Machine-learning estimates, not calculations

ML-estimated r²SCAN+rVV10 run on YF3(111) covered by Cu(001) (remark: this method failed a lab check: a work of adhesion's change between two substrates) finished: interfacial cleavage energy = 0.6 J/m2
ML-estimated r²SCAN+rVV10 run on Rb2Te(110) deposited on Rb2S3(100) finished: work of separation (WoS) = 0.3 J/m2
ML-estimated r²SCAN+rVV10 run on MgAu(110) deposited on Pd16S7(110) finished: work of separation (WoS) = 2.5 J/m2
ML-estimated r²SCAN+rVV10 run on AcH2(111) deposited on Li(100) finished: work of separation (WoS) = 1 J/m2
ML-estimated r²SCAN+rVV10 run on CuAu(110) deposited on ZnSiO3(100) (remark: this method failed a lab check: work of separation) finished: work of separation (WoS) = 1.2 J/m2
ML-estimated r²SCAN+rVV10 run on TiSb2(112) deposited on SiC2N4(111) (remark: this method failed a lab check: work of separation) finished: work of separation (WoS) = 1.2 J/m2
ML-estimated r²SCAN+rVV10 run on NiAl(110) deposited on tetragonal MoO2(100) finished: work of separation (WoS) = 1.4 J/m2
ML-estimated r²SCAN+rVV10 run on HoMg(100) deposited on LaS(100) finished: work of separation (WoS) = 1.3 J/m2
ML-estimated r²SCAN+rVV10 run on monoclinic MoO2(10-1) deposited on NaRhO2(0001) (remark: this method failed a lab check: work of separation) finished: work of separation (WoS) = 1.3 J/m2
ML-estimated r²SCAN+rVV10 run on TiRu(111) deposited on Tb(10-11) finished: work of separation (WoS) = 3.9 J/m2
ML-estimated r²SCAN+rVV10 run on Y2BiO2(001) deposited on Rb3AuO(100) (remark: this method failed a lab check: work of separation) finished: work of separation (WoS) = 0.8 J/m2
ML-estimated r²SCAN+rVV10 run on Zr3Al3C5(0001) deposited on Cs(111) finished: work of separation (WoS) = 0.7 J/m2